Machine-learning estimates, not calculations

[estimated HSE06] diamond cubic Si (Fd-3m), P on Si's site next to interstitial Cu: complex binding energy (P_Si^{+} + Cu_i^{0} + e⁻ -> (P_Si-Cu_i)^{0}, positive means attraction) = 0.45 eV
[ML-predicted r2SCAN] ZrO2 (P42/nmc), Co migration by the interstitial mechanism, tetragonal, charge +3: migration barrier = 2.64 eV
[ML-HSE06] wurtzite AlN (P6_3mc), pair made of a Se-for-N substitution and a native N interstitial (Se_N–N_i): complex binding energy (neutral defects, positive means attraction) = 3.58 eV
[ML-predicted HSE06] rutile TiO2, pair made of a C-for-O substitution and a vacant Ti site (C_O–Va_Ti): complex binding energy (C_O^{2+} + Va_Ti^{4-} -> (C_O-Va_Ti)^{2-}, positive means attraction) = 1.5 eV
[estimated HSE06] 4H-SiC, pair made of a Ga-for-Si substitution and a Ni interstitial (Ga_Si–Ni_i): complex binding energy (Ga_Si^{-} + Ni_i^{0} -> (Ga_Si-Ni_i)^{-}, positive means attraction) = 0.22 eV
[ML-HSE06] alpha-Al2O3, pair made of a Mn-for-Al substitution and a Ni interstitial (Mn_Al–Ni_i): complex binding energy (neutral defects, positive means attraction) = 2.21 eV
[estimated HSE06] sinoite (Si2N2O), pair made of a P-for-Si substitution and a Te-for-N substitution (P_Si–Te_N): complex binding energy (EF at the CBM, positive means attraction) = 0.92 eV
[ML-predicted HSE06] HfO2 (Pca2_1), pair made of a La-for-Hf substitution and a W-for-Hf substitution (La_Hf–W_Hf): complex binding energy (La_Hf^{-} + W_Hf^{-} -> (La_Hf-W_Hf)^{2-}, positive means attraction) = 0.08 eV
[estimated r2SCAN] SnO (P4/nmm), Si_i migration, tetragonal, net charge +4: migration barrier = 1.53 eV
[ML-HSE06] cubic diamond (C), pair made of the vacancy and a Cu interstitial (Va_C–Cu_i): complex binding energy (Va_C^{-} + Cu_i^{+} -> (Va_C-Cu_i)^{0}, positive means attraction) = 5.84 eV
[ML-estimated HSE06] InGaZnO4 (P2/m), pair made of a Mg-for-Zn substitution and a Ti-for-Ga substitution (Mg_Zn–Ti_Ga), ordered alloy: complex binding energy (Mg_Zn^{0} + Ti_Ga^{+} -> (Mg_Zn-Ti_Ga)^{+}, positive means attraction) = 0.05 eV
[ML-estimated HSE06] beta-Si3N4, pair made of a Cd-for-Si substitution and an O interstitial (Cd_Si–O_i) (remark: shallow levels aren't counted): (0/-) charge transition level below the CBM = 4.8 eV
[ML-HSE06] wurtzite GaN (P63mc), vacancy of Ga next to a vacancy of Ga: complex binding energy (Va_Ga^{+} + Va_Ga^{+} -> (Va_Ga-Va_Ga)^{2+}, positive means attraction) = 0.63 eV
[estimated HSE06] bixbyite In2O3, pair made of a Hf-for-In substitution and a S-for-O substitution (Hf_In–S_O): complex binding energy (Hf_In^{+} + S_O^{4+} -> (Hf_In-S_O)^{5+}, positive means attraction) = -1.37 eV
[surrogate HSE06] hafnon (HfSiO4), hafnium divacancy (Va_Hf–Va_Hf): complex binding energy (EF at midgap, positive means attraction) = -2.78 eV
[ML-estimated r2SCAN] Cu2O (Pn-3m), S_i migration, cuprite, net charge 0: migration barrier = 0.49 eV
[ML-predicted HSE06] HfZrO4 (Pc), Al on Zr's site next to K on Hf's site, an ordered alloy: complex binding energy (Al_Zr^{-} + K_Hf^{+} -> (Al_Zr-K_Hf)^{0}, positive means attraction) = 1.76 eV
[estimated HSE06] A-type La2O3, pair made of a Cl-for-O substitution and a Te-for-O substitution (Cl_O–Te_O) (remark: shallow levels aren't counted): (7+/5+) charge transition level above the VBM = 0.67 eV
[ML-predicted HSE06] ZrSiO4 (I41/amd), S on O's site next to interstitial N (remark: shallow levels aren't counted): (4+/3+) charge transition level above the VBM = 0.45 eV
[ML-predicted r2SCAN] LaAlO3 (R-3c), W migration by the interstitial mechanism, rhombohedral, charge +1: migration barrier = 2.32 eV
[ML-estimated HSE06] cubic ZnTe, pair made of a Sr-for-Zn substitution and a F interstitial (Sr_Zn–F_i): complex binding energy (Sr_Zn^{0} + F_i^{-} -> (Sr_Zn-F_i)^{-}, positive means attraction) = 0.36 eV
[ML-predicted HSE06] hexagonal BN, pair made of a Sr-for-B substitution and a vanadium interstitial (remark: shallow levels aren't counted): (0/-) charge transition level above the VBM = 4.44 eV
[ML-predicted HSE06] 2H-WSe2 (P6_3/mmc), pair made of an As-for-Se substitution and a Zn-for-W substitution (As_Se–Zn_W) (remark: shallow levels aren't counted): (+/0) charge transition level above the VBM = 0.05 eV
[ML-estimated HSE06] monoclinic Ga2O3, pair made of a F-for-O substitution and a Li interstitial (F_O–Li_i): complex binding energy (F_O^{+} + Li_i^{+} -> (F_O-Li_i)^{2+}, positive means attraction) = -0.39 eV